Output of a DFT surrogate for materials that may not exist (not simulated directly)

At the ML-r2SCAN with HSE06's shift level, non-crystalline Si-Al-Mg-Sr-O-N (cation ratio Si:Al:Mg:Sr = 45:23:24:8, N/(N+O) = 0.44) (remark: a learned potential made the glass; this method failed a lab check) shows an estimated Tauc gap of 4.76 eV.